1. orthorhombic Na2PtO2(011) with a tetragonal CuAu(001) overlayer: ML-r²SCAN+rVV10 (remark: this method failed a lab check) work of separation 1.00 J/m²
2. La6Zn3Cu8Sn9Ir4 [Amm2, orthorhombic]: ML-r2SCAN plasma frequency 2.86 eV
3. K2Se2 [P-62m, hexagonal]: ML-r²SCAN and r²SCAN+rVV10 electronic permittivity 3.44
4. Al2Te2S [Imm2, orthorhombic]: ML-r²SCAN+rVV10, quasi-harmonic to first order mean linear thermal expansion at 300 K by r2SCAN 8.6 10⁻⁶/K
5. YGa5 [P6/mmm, hexagonal]: ML-r²SCAN+rVV10 formation energy -0.28 eV/atom
6. fcc Th(110) on a monoclinic InTaO4(010) substrate: ML-r²SCAN+rVV10 with HSE06 band edges (remark: this method failed a lab check) electron barrier 0.93 eV
7. β-RbNdMo2O8, Zr_Nd defect: ML-DD-RSH-CAM (remark: further charges may be stable; 4f levels left out) transition level above valence band (+1/0) 5.61 eV
8. amorphous Ta0.9La0.1O2.4 on Ga2AsP: ML-r²SCAN with hybrid band edges (remark: a learned potential made the glass; this method failed a lab check) electron barrier 0.83 eV
9. HgZnSe2 [I-42d], neutral Zn vacancy, Zn-rich: ML-r²SCAN+rVV10 formation energy 3.08 eV
10. Dy3BeAlO7 [P63], at 300 K: ML-r2SCAN isotopically pure lattice thermal conductivity 3.6 W/(m K)
11. Li5Pt2H9 [P1, triclinic], temperature: 300: ML-r²SCAN+rVV10 mean lattice thermal conductivity with one isotope of each element at 300 K by the Boltzmann equation in r2SCAN 1.62 W/(m K)
12. BaBi2O6 [P-31m, trigonal], (10-12) surface plane, from the bulk band edges: ML-HSE06 ionization potential 8.18 eV
13. Mg9Zn3Cd3PbSe16 [Fmmm, orthorhombic], (010) surface plane: ML-r2SCAN ionization potential 5.14 eV
14. MnSb [Pnma, orthorhombic]: ML-r2SCAN mean linear thermal expansion at 300 K 17.9 ppm/K
15. TeFe2Pd3 [P6/mmm, hexagonal]: ML-PBEsol formation energy 0.03 eV/atom
16. amorphous Dy0.7Hf0.3O1.65 on monolayer MoS2: ML-r²SCAN with hybrid band edges (remark: a learned potential made the glass; this method failed a lab check; 4f levels left out) electron barrier 3.30 eV